calcium gold silicide CaAu6Si2 (R-3m, #166), (10-11) face by ML-r2SCAN meta-GGA -> E_surf 0.8 J m-2
Ga2O3(010) (β-gallia type) covered by AgMg(110) by ML-r2SCAN+rVV10 (remark: this method failed a lab check) -> reversible work per unit area to separate the interface into two free surfaces 2.0 J m-2
wurtzite-type GaN(10−10) covered by RuAl(110) by ML-r2SCAN+rVV10 with HSE06 band edges -> n-type Schottky barrier height 1.4 eV
radium platinum oxide Ra2Pt3O8 (C2/m, #12), (111) face, from the bulk band edges by ML-r2SCAN meta-GGA -> valence band maximum below the vacuum level 4.4 eV
I-42d MgGeAs2(001) on I-4 InPS4(100) by ML-r2SCAN+rVV10 (remark: this method failed a lab check) -> work per unit area to separate the interface into two free surfaces 0.9 J m-2
Al(100)–BiOCl monolayer interface by ML-r2SCAN+rVV10 with HSE06 band edges (remark: this method failed a lab check) -> n-type Schottky barrier height -0.2 eV
copper gallium rhodium sulfide CuGa2RhS5 (P21/m, #11), (10-1) face by ML-RPBE -> RPBE adsorption energy of H 0.2 eV
intermetallic Nb2Co3Pt2 (C2/m, #12) by ML-r2SCAN meta-GGA -> Drude plasma energy ħΩ_p 2.9 eV
intermetallic Rh3In2Ga (Cmmm, #65) by ML-r2SCAN meta-GGA -> shear modulus of elasticity 66 GPa
YAg(110) on BaHCl(001) by ML-r2SCAN+rVV10 (remark: this method failed a lab check) -> work per unit area to separate the interface into two free surfaces 0.5 J m-2
a-Ho0.7Ti0.3O1.41N0.16/GaN by ML-r2SCAN with hybrid band edges (remark: a learned potential made the glass; this method failed a lab check; 4f levels left out) -> electron barrier from GaN into Ho0.7Ti0.3O1.41N0.16 1.2 eV
gallium indium phosphide GaInP2 (R3m, #160), (11-20) face by an ML model of the study of adsorption in HSE06+D4 (starting from r2SCAN+rVV10's structures) -> hydrogen adsorption energy E_ads at the HSE06-D4 level 0.3 eV
CaVSbO6 (P-31c, #163) by ML-r2SCAN meta-GGA -> hole effective mass 5 m₀
lithium aluminum chromium oxide Li3Al2CrO6 (C2/m, #12) by ML-r2SCAN+U -> shear modulus of elasticity 111 GPa
indium molybdenum oxide InMoO4 (P-1, #2) by ML-r2SCAN meta-GGA -> formation energy -1.9 eV/atom
melt-quenched amorphous Se52Ge36In12 by ML-r2SCAN with HSE06's shift (remark: a learned potential made the glass; this method failed a lab check) -> predicted Tauc gap energy ET 0.8 eV